Surrogate-model predictions

{"compound": "monoclinic HfO2", "system": "Li_i–H_i", "method": "ML-predicted HSE06 hybrid DFT", "E_bind (neutral defects, positive if bound) [eV]": 3.36}
{"compound": "3C-SiC", "system": "Vac_C–Sb_C", "method": "surrogate HSE06 hybrid DFT", "E_bind (Sb_C (q = +1) + Vac_C (q = 0) + e⁻ -> (Sb_C–Vac_C) (q = 0), positive if bound) [eV]": 1.97}
{"compound": "theta-Al2O3", "system": "Mg_Al–Li_Al", "method": "ML-predicted HSE06 hybrid DFT", "remark": "shallow levels aren't counted", "charge-state transition level (1-/2-) referenced to the VBM [eV]": 1.68}